formula & method & remark & density ρ [g/cm3] \\
\hline
melt-quenched amorphous Al$_{2}$O$_{3}$-Bi$_{2}$O$_{3}$ (30 mol% Bi$_{2}$O$_{3}$, balance Al$_{2}$O$_{3}$) & ML-r2SCAN+rVV10 & a learned potential made the glass & 5.37 \\